However they are worded, all statements below give machine-learned estimates of the named method's results, not calculations or measurements. Some random noise has been added.

For an interstitial Mn atom adjacent to one Te atom in place of a host O atom in hexagonal La2O3, surrogate HSE06 gives the pairing energy (isolated neutral defects minus neutral pair, positive if bound) as -0.14 eV.
For ScSb (relaxed from COD 1527139) on Si(001) with the B-on-Si substitution at the interface (remark: an idealized interface), we find the surrogate r2SCAN solute segregation energy (energy with the dopant at its preferred interface site less that with it in the semiconductor) to be -0.6 eV.
Question: For an interface between Pt3Si (cementite type) and Ge(111) containing Be on the Ge sublattice (remark: an idealized interface), what is the segregation energy per dopant atom in surrogate r2SCAN? Answer: about -0.3 eV.
We consider the B2ZnV cluster in Si, for which the surrogate HSE06 vacancy-dopant cluster binding energy (amount by which the neutral cluster lies below all its isolated neutral parts) is 3.1 eV.
In the case of an interface holding 0.86 ML of O between Al(111) and TiSi-ended Ti5Si3(0001) (Mn5Si3 structure) (remark: this method has passed no lab check, and failed one on pairs that react), the relaxed adhesion energy (work per area to split the interface, minimized over which surface keeps the impurity) from surrogate r2SCAN+rVV10 is 1.8 J/m².
The binding energy (separated minus paired, all defects neutral) for one Sn atom in place of a host Si atom directly beside the F_i defect in SiGe (F-43m), according to surrogate HSE06, is 0.7 eV.
Note that the surrogate HSE06 stepwise interstitial binding energy for the defect in germanium made by adding a single C interstitial to a vacancy decorated with two B on adjacent substitutional sites (remark: all defects neutral) is 4.09 eV.
Within the surrogate r2SCAN+rVV10 approximation, the work of separation for an overlayer of Bi(0001) on Ta-ended 211 MAX-type Ta2AlC(0001) with 2.5e14 atoms/cm² of H at the buried interface (remark: this method has passed no lab check, and failed one on pairs that react) takes the value 1.63 J/m².
Going by surrogate HSE06, the interstitial trapping energy (energy before capture minus energy after, neutral charge states throughout) for a cluster of three Te substituted next to a vacancy in silicon after capturing an interstitial N atom should be about 1.6 eV.
We consider La2SiO5(-101) (X1 oxyorthosilicate structure) covered first with C at a dose of 2.8e14 cm^-2 and then with Re(0001) (remark: this method failed a lab check: a work of adhesion's change between two substrates), for which the surrogate r2SCAN+rVV10 relaxed film-substrate work of separation is 1.2 J/m².
The value we adopt for the surrogate r2SCAN relaxed work of separation (impurity left on the energetically preferred surface) of the Ru(0001)/anti-CdI2-type Ta2C(01-12) interface with Cl at an areal density of 7.7 nm^-2 (remark: not checked against measurements) is 0.4 J/m².
For C substituting for Si at the buried interface of IrSi (MnP type)-covered SiGe(001) (remark: an idealized interface), the surrogate r2SCAN interfacial segregation energy is 0.2 eV.
